Be3NbMn4 (I4/mmm) was studied in ML-DFT (r2SCAN), where its absorption cross section per particle volume (C_abs/V) for a small sphere immersed in water, 400 to 700 nm equals 12.4 μm²/μm³.
Zr3Pd12Hg (P4/mmm) was studied in ML-DFT (r2SCAN), where its absorption cross section per particle volume (C_abs/V) for a small sphere immersed in water, 400 to 700 nm equals 8.54 μm²/μm³.
Cu2MnGe (Pmma) was studied in ML-DFT (r2SCAN), where its absorption cross section per particle volume (C_abs/V) for a small sphere immersed in water, 400 to 700 nm equals 15.1 μm²/μm³.
Pd2Ge5 (C2/c) was studied in ML-DFT (r2SCAN), where its absorption cross section per particle volume (C_abs/V) for a small sphere immersed in water, 400 to 700 nm equals 9.9 μm²/μm³.
Within ML-DFT (r2SCAN), Al2CuZn (P4/mmm) is found to have an absorption cross section per particle volume (C_abs/V) for a small sphere immersed in water, 400 to 700 nm of 6.36 μm²/μm³.
NMnMg (P6_3mc) was studied in ML-DFT (r2SCAN), where its absorption cross section per particle volume (C_abs/V) for a small sphere immersed in water, 400 to 700 nm equals 18.6 μm²/μm³.
ScAu3Al2 (P-62m) was studied in ML-DFT (r2SCAN), where its absorption cross section per particle volume (C_abs/V) for a small sphere immersed in water, 400 to 700 nm equals 14.2 μm²/μm³.
Within ML-DFT (r2SCAN), Ca3Mg6Sc10Al11 (P-4m2) is found to have an absorption cross section per particle volume (C_abs/V) for a small sphere immersed in water, 400 to 700 nm of 19.1 μm²/μm³.
Within ML-DFT (r2SCAN), Ca2PtCu3Ga4 (P-4m2) is found to have an absorption cross section per particle volume (C_abs/V) for a small sphere immersed in water, 400 to 700 nm of 27.5 μm²/μm³.
SrLaCoGa3 (Fmmm) was studied in ML-DFT (r2SCAN), where its absorption cross section per particle volume (C_abs/V) for a small sphere immersed in water, 400 to 700 nm equals 19.2 μm²/μm³.
Within ML-DFT (r2SCAN), La2Fe4CoSnGe2 (C2/c) is found to have an absorption cross section per particle volume (C_abs/V) for a small sphere immersed in water, 400 to 700 nm of 17.0 μm²/μm³.
Within ML-DFT (r2SCAN), MgPdZn2Sn (Cmcm) is found to have an absorption cross section per particle volume (C_abs/V) for a small sphere immersed in water, 400 to 700 nm of 11.9 μm²/μm³.
Within ML-DFT (r2SCAN), Ti3Pd2Co (P4/mmm) is found to have an absorption cross section per particle volume (C_abs/V) for a small sphere immersed in water, 400 to 700 nm of 14.5 μm²/μm³.
Within ML-DFT (r2SCAN), Zr3Sc2CuNi2Pd3 (R3m) is found to have an absorption cross section per particle volume (C_abs/V) for a small sphere immersed in water, 400 to 700 nm of 15.8 μm²/μm³.
LaPtZn (Cmcm) was studied in ML-DFT (r2SCAN), where its absorption cross section per particle volume (C_abs/V) for a small sphere immersed in water, 400 to 700 nm equals 22.1 μm²/μm³.
La6InAl (P4/mmm) was studied in ML-DFT (r2SCAN), where its absorption cross section per particle volume (C_abs/V) for a small sphere immersed in water, 400 to 700 nm equals 16.7 μm²/μm³.
Within ML-DFT (r2SCAN), Li8Nb2InSn6Ru10 (Pmmm) is found to have an absorption cross section per particle volume (C_abs/V) for a small sphere immersed in water, 400 to 700 nm of 12.5 μm²/μm³.
Y9Po2Sb3Te4 (P4/mmm) was studied in ML-r2SCAN+rVV10, where its absorption cross section per particle volume (C_abs/V) for a small sphere immersed in water, 400 to 700 nm equals 11.5 μm²/μm³.
Within ML-DFT (r2SCAN), BaRh2Si (Pmmn) is found to have an absorption cross section per particle volume (C_abs/V) for a small sphere immersed in water, 400 to 700 nm of 17.1 μm²/μm³.
Within ML-DFT (r2SCAN), Sc6HfN6 (R-3) is found to have an absorption cross section per particle volume (C_abs/V) for a small sphere immersed in water, 400 to 700 nm of 26.1 μm²/μm³.
Nb12PtMg3 (Pmmm) was studied in ML-DFT (r2SCAN), where its absorption cross section per particle volume (C_abs/V) for a small sphere immersed in water, 400 to 700 nm equals 12.0 μm²/μm³.
SrMgCuGa2 (I-4m2) was studied in ML-DFT (r2SCAN), where its absorption cross section per particle volume (C_abs/V) for a small sphere immersed in water, 400 to 700 nm equals 22.1 μm²/μm³.
Ba2Zn2TePdRh (C2/m) was studied in ML-r2SCAN+rVV10, where its absorption cross section per particle volume (C_abs/V) for a small sphere immersed in water, 400 to 700 nm equals 18.4 μm²/μm³.
Within ML-DFT (r2SCAN), La4Zn3Ag (Pmm2) is found to have an absorption cross section per particle volume (C_abs/V) for a small sphere immersed in water, 400 to 700 nm of 23.5 μm²/μm³.